Estimates, from a fitted model

For each compound: ML-estimated thermal conductivity [W/(m K)]; ML-estimated formation enthalpy per atom [eV/atom]
Mg2Be4GeSe2S6 3.37 -1.11
SrCrAg2Ge3 3.36 -0.24
BAs0.2P0.8 164 -0.50
TbMn2N1.84Ta0.16 7.7 -1.01
NaTl2I3 0.283 -0.87
H2O5S3Br2 1.92 -0.81
Y2TeO2 5.01 -3.28
B0.92Ce0.08HO2 4.47 -2.15
Ca2Se4Pb 0.89 -1.35
Mn2SiO5 4.16 -2.44
Na2SnS3 1.54 -1.01
DyCoBi 2.04 -0.54
CrAs2 6.4 -0.22
LiMn0.8Cd0.2Bi 2.10 -0.31
Sr5Pr6Sc4S20 1.42 -2.37
Er2Yb2Lu2Si6S21 1.54 -1.52
MgGa2Te3.6S0.4 1.75 -0.67
YP2Pt4 7.4 -0.91
ErAlSe3 1.20 -1.59
B2Te2O9 10.7 -1.64
Ca4EuCr3S10 1.17 -1.68
Na2ZrTeO6 3.73 -2.32
Ca11P6O26 (P-1) 3.09 -3.26
Cu3NbS3.7Se0.3 3.19 -0.70
H2SrMnV2O8 1.70 -2.30
Cd0.4Zr0.6Br3.23 0.74 -1.49
Ca0.92Sr0.08O 9.7 -3.28
Ge0.92Ta0.08S2 2.93 -0.48
Sc0.55Yb1.45Si2O7 3.88 -3.51
Sc0.04Al0.96N 27.1 -1.65
VS4H6N 1.62 -0.44
Tb2NbCo2Pt5 14.5 -0.75